Estimated by a model fitted to DFT

With ML-estimated HSE06, we obtain for the B-on-C substitution with Te on the C sublattice as its nearest neighbour in 4H-SiC a binding energy when E_F lies at the valence band's top of 0.45 eV.
With estimated HSE06, we obtain for a complex of K at a Hf site and O substituting for Hf in monoclinic HfO2 a fixed-charge binding energy for K_Hf(-1) + O_Hf(0) → K_Hf–O_Hf(-1) of 2.17 eV.
Calculations on the Ge_Si-Mn_i complex in Si-I with surrogate HSE06 yield a binding energy in the neutral charge state of 0.02 eV.
Calculations on Mg on Si's site next to a vacancy of Si in alpha-quartz SiO2 in P3221 with ML-HSE06 yield a binding energy (positive if they attract) (Mg_Si(-2) + v_Si(0) → Mg_Si–v_Si(-2)) of 2.12 eV.